A fitted model's guesses (not simulated directly):

Crystal, Space group, Theory, Remark, top zone-centre optical mode [cm-1]
PbPtBr6, No. 15, ML-r2SCAN+rVV10, without LO-TO splitting, 240
MoO(OH), No. 31, ML-r2SCAN+U, without LO-TO splitting, 2454
Mg2ZnTa2O8, No. 15, ML-r2SCAN, without LO-TO splitting, 839
Rb6Y4Ag2PbO18, No. 202, ML-r2SCAN, without LO-TO splitting, 713
Ba3MnTa2O9, No. 164, ML-r2SCANh, without LO-TO splitting, 830
Ba9GdTaSn4O18, No. 31, ML-r2SCAN, without LO-TO splitting, 747
Li2MgGeO4, No. 14, ML-r2SCAN, without LO-TO splitting, 802
BaCa3Si10O6N12, No. 62, ML-r2SCAN, without LO-TO splitting, 1167
KScO2, No. 166, ML-r2SCAN, without LO-TO splitting, 547
BaCo2As2, No. 139, ML-r2SCAN, without LO-TO splitting, 271
(H3O)CdF3, Pnma, ML-r2SCAN+rVV10, without LO-TO splitting, 3499
GeNbO4, No. 7, ML-r2SCAN+U+rVV10, without LO-TO splitting, 878
Bi2Ru2O7, No. 227, ML-r2SCAN, without LO-TO splitting, 656
CRuAs, No. 216, ML-r2SCAN, without LO-TO splitting, 867
NiMn2PbO6, No. 1, ML-r2SCAN+U, without LO-TO splitting, 604
InZr2TiN5, No. 31, ML-r2SCAN, without LO-TO splitting, 740